Crystal  Space group  Functional  Reflectance at a wavelength of 450 nm [%]
monoclinic Ca2Fe2Co  C2/c  ML-r²SCAN  51.0
tetragonal Ta2CoZn  I4/mmm  ML-r²SCAN  51.0
hexagonal NdCdGa  P-62m  ML-r²SCAN  57.5
Lu2IrVC  P21/m  ML-r²SCAN  46.8
Mn3SbS4  P-3m1  ML-r²SCAN  38.9
trigonal Ta3Mn8In  P3m1  ML-r²SCAN  54.4
YNb8Cu3Ni2  P-3m1  ML-r²SCAN  56.9
rhombohedral Ni2MgPt2  R-3m  ML-r²SCAN  58.8
SrIrPt5  P4/mmm  ML-r²SCAN  59.6
monoclinic YPd3Zn9  C2/m  ML-r²SCAN  50.9
orthorhombic Y8Si6Ir3Os  Pmm2  ML-r²SCAN  44.0
orthorhombic La2Fe5Ga4  Fmmm  ML-r²SCAN  48.8